Estimates for ideal, clean interfaces

| compound | method | remark | W_sep [J m-2] |
|---|---|---|---|
| Fm-3m TbAs(100) on I-42d ZnSnP2(100) | ML-predicted r2SCAN+rVV10 | this method failed a lab check: work of separation | 0.66 |
| film of CoAl(110) on δ-MoN-structured MoN(0001) | ML-predicted r2SCAN+rVV10 | this method has passed no lab check, and failed one on pairs that react | 3.46 |